# Approximate values from a learned model for possibly hypothetical materials (not simulated directly)

Calculations on an amorphous Si$_{0.6}$Hf$_{0.4}$O$_{1.71}$N$_{0.19}$/GaN stack with ML-r2SCAN with hybrid band edges (remark: a learned potential made the glass; this method failed a lab check) yield a conduction band discontinuity (Si$_{0.6}$Hf$_{0.4}$O$_{1.71}$N$_{0.19}$ relative to GaN) of 2.93 eV.